{"formula": "BaNiO2ScSe", "sg": "P-1", "xc": "ML-G0W0 with spin-orbit coupling", "estimated band gap [eV]": 1.30}
{"formula": "ZnHfBi4O16N16", "sg": "P-3m1", "xc": "ML-HSE06", "estimated band gap [eV]": 3.67}